compound & theory & remark & reversible work per unit area to separate the interface into two free surfaces [J/m^2] \\
\hline
Li$_3$PO$_4$(010)–Pt(001) interface & ML-r2SCAN+rVV10 & this method failed a lab check & 0.76 \\
O-terminated PtCoO$_2$(01$\bar{1}$1)–Mo(110) interface & ML-r2SCAN+rVV10 & this method failed a lab check & 3.73 \\
WB(110)–Cu(001) interface & ML-r2SCAN+rVV10 & this method failed a lab check & 3.39 \\
Tl(0001) on ZnF2(100) (rutile structure) & ML-r2SCAN+rVV10 & this method failed a lab check & 0.33 \\